A fitted model's guesses (not simulated directly):

Ba3HfO9Sc2 [P-3m1] by ML-r2SCAN+U -> G 71 GPa